{"compound": "niobium nitride Nb₂N", "space_group": "Pnnm, no. 58", "method": "ML-r2SCAN", "electron-phonon resistivity at 300 K [μΩ·cm]": 25}
{"compound": "intermetallic AgAl₄Sn", "space_group": "P6₃mc, no. 186", "method": "ML-PBEsol", "electron-phonon resistivity at 300 K [μΩ·cm]": 9}